Surrogate-model predictions

[ML-HSE06] baddeleyite-type HfO2, substitutional I on the O sublattice paired with a Ta atom occupying a Hf site: fixed-charge binding energy for I_O(+3) + Ta_Hf(+1) → I_O–Ta_Hf(+4) = -0.46 eV